ML estimates (not simulated directly).

Hg₀.₆₈₇₅Zn₀.₁₈₇₅Cd₀.₁₂₅S₀.₁₈₇₅Te₀.₈₁₂₅/Hg₀.₂₅Zn₀.₀₆₂₅Cd₀.₆₈₇₅Te heterojunction (substrate: CdTe(001)); ML-HSE06 + SOC (remark: this method failed a lab check); valence band offset (Hg₀.₆₈₇₅Zn₀.₁₈₇₅Cd₀.₁₂₅S₀.₁₈₇₅Te₀.₈₁₂₅ relative to Hg₀.₂₅Zn₀.₀₆₂₅Cd₀.₆₈₇₅Te) 0.17 eV
In₀.₈₁₂₅Al₀.₁₈₇₅As₀.₆₂₅P₀.₃₇₅/Ge heterojunction (substrate: InAs(110)); ML-HSE06 + SOC (remark: this method failed a lab check); valence band offset (In₀.₈₁₂₅Al₀.₁₈₇₅As₀.₆₂₅P₀.₃₇₅ relative to Ge) -0.83 eV
InₓAl₁₋ₓAs (x = 0.125)/GaAs₁₋ₓSbₓ (x = 0.5625) heterojunction (substrate: InP(001)); ML-HSE06 + SOC (remark: this method failed a lab check); valence band offset (In₀.₁₂₅Al₀.₈₇₅As relative to GaAs₀.₄₃₇₅Sb₀.₅₆₂₅) -0.83 eV
CdS₁₋ₓTeₓ (x = 0.125)/ZnS₁₋ₓTeₓ (x = 0.5625) heterojunction (substrate: In₀.₃₁₂₅Ga₀.₆₈₇₅As(110)); ML-HSE06 + SOC (remark: this method failed a lab check); valence band offset (CdS₀.₈₇₅Te₀.₁₂₅ relative to ZnS₀.₄₃₇₅Te₀.₅₆₂₅) -0.50 eV
AlAs₁₋ₓPₓ (x = 0.6875)/GaP heterojunction (substrate: GaAs(001)); ML-HSE06 + SOC (remark: this method failed a lab check); valence band offset (AlAs₀.₃₁₂₅P₀.₆₈₇₅ relative to GaP) -0.50 eV
Si0.15625Ge0.84375/Al0.125Ga0.875As0.0625Sb0.9375 on Ge(001); ML-HSE06 + SOC (remark: this method failed a lab check); valence band offset (Si₀.₁₅₆₂₅Ge₀.₈₄₃₇₅ relative to Al₀.₁₂₅Ga₀.₈₇₅As₀.₀₆₂₅Sb₀.₉₃₇₅) -0.51 eV
In₀.₅₆₂₅Al₀.₁₈₇₅Ga₀.₂₅As/In₀.₅Al₀.₅As₀.₈₇₅P₀.₁₂₅ heterojunction (substrate: InP(001)); ML-HSE06 + SOC (remark: this method failed a lab check); valence band offset (In₀.₅₆₂₅Al₀.₁₈₇₅Ga₀.₂₅As relative to In₀.₅Al₀.₅As₀.₈₇₅P₀.₁₂₅) 0.21 eV
Ge/In₀.₃₁₂₅Ga₀.₆₈₇₅As₀.₉₃₇₅P₀.₀₆₂₅ heterojunction (substrate: InP(110)); ML-HSE06 + SOC (remark: this method failed a lab check); valence band offset (Ge relative to In₀.₃₁₂₅Ga₀.₆₈₇₅As₀.₉₃₇₅P₀.₀₆₂₅) 0.59 eV
AlₓGa₁₋ₓSb (x = 0.25)/In₀.₃₇₅Al₀.₆₂₅As₀.₂₅Sb₀.₇₅ heterojunction (substrate: Si₀.₅Ge₀.₅(001)); ML-HSE06 + SOC (remark: this method failed a lab check); valence band offset (Al₀.₂₅Ga₀.₇₅Sb relative to In₀.₃₇₅Al₀.₆₂₅As₀.₂₅Sb₀.₇₅) 0.26 eV
CdₓMg₁₋ₓS (x = 0.875)/InₓAl₁₋ₓAs (x = 0.625) heterojunction (substrate: In₀.₆₈₇₅Al₀.₃₁₂₅As(001)); ML-HSE06 + SOC (remark: this method failed a lab check); valence band offset (Cd₀.₈₇₅Mg₀.₁₂₅S relative to In₀.₆₂₅Al₀.₃₇₅As) -1.25 eV
Ge0.9375Sn0.0625/Al0.1875Ga0.8125As on AlP0.6875Sb0.3125(001); ML-HSE06 + SOC (remark: this method failed a lab check); valence band offset (Ge₀.₉₃₇₅Sn₀.₀₆₂₅ relative to Al₀.₁₈₇₅Ga₀.₈₁₂₅As) 0.80 eV
InAs/Al₀.₈₇₅Ga₀.₁₂₅As₀.₉₃₇₅Sb₀.₀₆₂₅ heterojunction (substrate: Zn₀.₁₂₅Cd₀.₈₇₅Se(001)); ML-HSE06 + SOC (remark: this method failed a lab check); valence band offset (InAs relative to Al₀.₈₇₅Ga₀.₁₂₅As₀.₉₃₇₅Sb₀.₀₆₂₅) 0.16 eV
GaP/InₓGa₁₋ₓP (x = 0.3125) heterojunction (substrate: GaAs(001)); ML-HSE06 + SOC (remark: this method failed a lab check); valence band offset (GaP relative to In₀.₃₁₂₅Ga₀.₆₈₇₅P) 0.12 eV
MgₓZn₁₋ₓO (x = 0.125)/GaN heterojunction (substrate: Al₀.₅₆₂₅Ga₀.₄₃₇₅N(0001)); ML-HSE06 + SOC (remark: this method failed a lab check); valence band offset (Mg₀.₁₂₅Zn₀.₈₇₅O relative to GaN) 0.00 eV
AlₓGa₁₋ₓAs (x = 0.3125)/Al₀.₈₁₂₅Ga₀.₁₈₇₅As₀.₇₅Sb₀.₂₅ heterojunction (substrate: Al₀.₃₁₂₅Ga₀.₆₈₇₅As(001)); ML-HSE06 + SOC (remark: this method failed a lab check); valence band offset (Al₀.₃₁₂₅Ga₀.₆₈₇₅As relative to Al₀.₈₁₂₅Ga₀.₁₈₇₅As₀.₇₅Sb₀.₂₅) -0.19 eV
HgₓCd₁₋ₓS (x = 0.375)/MgS₁₋ₓTeₓ (x = 0.375) heterojunction (substrate: InP(001)); ML-HSE06 + SOC (remark: this method failed a lab check); valence band offset (Hg₀.₃₇₅Cd₀.₆₂₅S relative to MgS₀.₆₂₅Te₀.₃₇₅) -0.41 eV